Task: estimate the ML-r²SCAN result for an intermetallic Ga3Sn(10-10) slab (P63/mmc).
Answer: E_vac − E_F 4.19 eV

Q: What does ML-r2SCAN+U give for GdTmBi2Te6 (gadolinium thulium bismuth telluride) (Cmmm)?
A: The shear elastic modulus is 18.1 GPa.

Q: What does ML-r²SCAN give for intermetallic BaNa2MgRh (P4/mmm)?
A: The free-carrier plasma frequency is 3.51 eV.

Task: estimate the ML-HSE06 result for the (010) surface of C10H12I10S8 (P-1) (from the bulk band edges).
Answer: valence band maximum below the vacuum level 5.61 eV

Q: What does ML-r²SCAN give for a neutral missing Bi atom (V_Bi) in Ti6Cr4Bi3N5 (titanium chromium bismuth nitride) (P2/m) (at the Bi-rich extreme)?
A: The defect formation enthalpy ΔH_f is 0.64 eV.

Task: estimate the ML-r²SCAN result for NaMg3NbGa2O9 (I4/mmm).
Answer: low-frequency dielectric constant 21.9

Q: What does ML-HSE06 on a learned potential's paths give for Cu migration by the interstitial mechanism in CuGeAsSe (Pca21) (charge: 1, path: the easiest)?
A: The migration energy ΔE_m is 0.21 eV.

Q: What does ML-r²SCAN give for NaSb4N7 (C2/c)?
A: The electronic dielectric constant is 5.74.

Task: estimate the ML-r²SCAN result for an amorphous SiO2/HfO2 gate stack with 75% P–25% Sr oxide dipole layer (remark: a learned potential made the glass; this method failed a lab check; the HfO2 is largely crystalline).
Answer: threshold voltage shift -0.615 V

Q: What does ML-r2SCAN+rVV10 give for glassy Se49Ge19Sb19As13 (remark: a learned potential made the glass)?
A: The energy of formation ΔE_f is -0.11 eV atom⁻¹.

Q: What does ML-r²SCAN give for Ti5CrRu2Rh2 (C2/c)?
A: The estimated VBM–CBM gap is 0.00 eV.

Task: estimate the ML-r2SCAN+rVV10 with HSE06 band edges result for P42/nmc HfO2(001) on P4/nmm SnO(001).
Answer: E_v(HfO2) - E_v(SnO) -4.18 eV